{"formula": "a-SmYO3 in contact with GaAs", "xc": "ML-r2SCAN with hybrid band edges", "remark": "a learned potential made the glass; this method failed a lab check; 4f levels left out", "conduction band step from the semiconductor to the insulator [eV]": 1.69}
{"formula": "amorphous Ho2O3 on Si", "xc": "ML-r2SCAN with hybrid band edges", "remark": "a learned potential made the glass; this method failed a lab check; 4f levels left out", "conduction band step from the semiconductor to the insulator [eV]": 1.48}
{"formula": "a-Al0.5Hf0.5O1.27N0.32 in contact with 4H-SiC", "xc": "ML-r2SCAN with hybrid band edges", "remark": "a learned potential made the glass; this method failed a lab check", "conduction band step from the semiconductor to the insulator [eV]": 0.65}
{"formula": "a-Be0.9Zn0.1O0.86N0.1 in contact with monolayer MoSe2", "xc": "ML-r2SCAN with hybrid band edges", "remark": "a learned potential made the glass; this method failed a lab check", "conduction band step from the semiconductor to the insulator [eV]": 2.96}
{"formula": "a-Hf0.9Pr0.1O1.95 in contact with InAlAs2", "xc": "ML-r2SCAN with hybrid band edges", "remark": "a learned potential made the glass; this method failed a lab check; 4f levels left out", "conduction band step from the semiconductor to the insulator [eV]": 1.86}
{"formula": "a-Al0.6Sc0.4O1.5 in contact with 4H-SiC", "xc": "ML-r2SCAN with hybrid band edges", "remark": "a learned potential made the glass; this method failed a lab check", "conduction band step from the semiconductor to the insulator [eV]": 1.08}
{"formula": "amorphous Ti0.5Si0.5O1.45N0.36 on GaN", "xc": "ML-r2SCAN with hybrid band edges", "remark": "a learned potential made the glass; this method failed a lab check", "conduction band step from the semiconductor to the insulator [eV]": 1.35}
{"formula": "a-Pr0.8B0.2O1.5 in contact with Si", "xc": "ML-r2SCAN with hybrid band edges", "remark": "a learned potential made the glass; this method failed a lab check; 4f levels left out", "conduction band step from the semiconductor to the insulator [eV]": 2.00}
{"formula": "a-Ga0.6Si0.4O1.24N0.31 in contact with GaN", "xc": "ML-r2SCAN with hybrid band edges", "remark": "a learned potential made the glass; this method failed a lab check", "conduction band step from the semiconductor to the insulator [eV]": 1.48}
{"formula": "a-Al0.9Y0.1O1.5 in contact with SiGe", "xc": "ML-r2SCAN with hybrid band edges", "remark": "a learned potential made the glass; this method failed a lab check", "conduction band step from the semiconductor to the insulator [eV]": 2.09}
{"formula": "amorphous Hf0.8Ti0.2O2 on InSb", "xc": "ML-r2SCAN with hybrid band edges", "remark": "a learned potential made the glass; this method failed a lab check", "conduction band step from the semiconductor to the insulator [eV]": 2.68}
{"formula": "a-Ti0.7In0.3O1.85 in contact with GaN", "xc": "ML-r2SCAN with hybrid band edges", "remark": "a learned potential made the glass; this method failed a lab check", "conduction band step from the semiconductor to the insulator [eV]": 0.49}
{"formula": "a-Ta0.7Nd0.3O2.2 in contact with SiGe", "xc": "ML-r2SCAN with hybrid band edges", "remark": "a learned potential made the glass; this method failed a lab check; 4f levels left out", "conduction band step from the semiconductor to the insulator [eV]": 1.45}
{"formula": "amorphous Pr0.6Al0.4O1.54Sm0.17 on GaN", "xc": "ML-r2SCAN with hybrid band edges", "remark": "a learned potential made the glass; this method failed a lab check; 4f levels left out", "conduction band step from the semiconductor to the insulator [eV]": 1.69}
{"formula": "amorphous Zr0.7Nb0.3O2.15 on Ge7Sn", "xc": "ML-r2SCAN with hybrid band edges", "remark": "a learned potential made the glass; this method failed a lab check", "conduction band step from the semiconductor to the insulator [eV]": 1.99}
{"formula": "a-Sr0.6Hf0.4O1.4 in contact with 4H-SiC", "xc": "ML-r2SCAN with hybrid band edges", "remark": "a learned potential made the glass; this method failed a lab check", "conduction band step from the semiconductor to the insulator [eV]": 0.00}
{"formula": "a-Nb0.7Hf0.3O2.35 in contact with monolayer WS2", "xc": "ML-r2SCAN with hybrid band edges", "remark": "a learned potential made the glass; this method failed a lab check", "conduction band step from the semiconductor to the insulator [eV]": 0.24}
{"formula": "a-SiO1.71N0.19 in contact with monolayer WSe2", "xc": "ML-r2SCAN with hybrid band edges", "remark": "a learned potential made the glass; this method failed a lab check", "conduction band step from the semiconductor to the insulator [eV]": 2.21}
{"formula": "a-Ta0.6La0.4O2.1 in contact with AlGaAs2", "xc": "ML-r2SCAN with hybrid band edges", "remark": "a learned potential made the glass; this method failed a lab check", "conduction band step from the semiconductor to the insulator [eV]": 0.95}
{"formula": "a-Ga0.8Zr0.2O0.97N0.42 in contact with Si", "xc": "ML-r2SCAN with hybrid band edges", "remark": "a learned potential made the glass; this method failed a lab check", "conduction band step from the semiconductor to the insulator [eV]": -0.11}
{"formula": "a-SiO2 in contact with Ge7Sn", "xc": "ML-r2SCAN with hybrid band edges", "remark": "a learned potential made the glass; this method failed a lab check", "conduction band step from the semiconductor to the insulator [eV]": 4.55}
{"formula": "a-Sc0.6Al0.4O0.91N0.39 in contact with Si", "xc": "ML-r2SCAN with hybrid band edges", "remark": "a learned potential made the glass; this method failed a lab check", "conduction band step from the semiconductor to the insulator [eV]": 1.31}
{"formula": "a-TiO1.22N0.52 in contact with GaN", "xc": "ML-r2SCAN with hybrid band edges", "remark": "a learned potential made the glass; this method failed a lab check", "conduction band step from the semiconductor to the insulator [eV]": 0.08}
{"formula": "a-Y2Ti2O7 in contact with Si", "xc": "ML-r2SCAN with hybrid band edges", "remark": "a learned potential made the glass; this method failed a lab check", "conduction band step from the semiconductor to the insulator [eV]": 0.78}